Estimates for ideal, clean interfaces

| Formula | Method | Remark | Work of separation W_sep [J m⁻²] |
|---|---|---|---|
| monoclinic CuAl(112̄)/cubic ThGe(100) | ML-r2SCAN+rVV10 | - | 2.01 |
| hexagonal WN(0001)/cubic ZrO₂(111) | ML-r2SCAN+rVV10 | this method failed a lab check: work of separation | 2.48 |
| Fm-3m KF(100) on R-3c LaAlO3(01-12) | ML-r2SCAN+rVV10 | - | 0.66 |
| cubic Cu(100)/tetragonal BaTe₂(100) | ML-r2SCAN+rVV10 | this method failed a lab check: work of separation | 1.3 |
| trigonal HfTe₂(0001)/cubic NbRh₃(111) | ML-r2SCAN+rVV10 | - | 1.52 |
| orthorhombic PdSi(101)/hexagonal Re(0001) | ML-r2SCAN+rVV10 | - | 3.69 |
| cubic HfRu(100)/tetragonal SnF₄(001) | ML-r2SCAN+rVV10 | this method failed a lab check: work of separation | 2.6 |
| W(100) (Im3̄m)/tetragonal MgSb₂O₆(100) | ML-r2SCAN+rVV10 | this method failed a lab check: work of separation | 4.09 |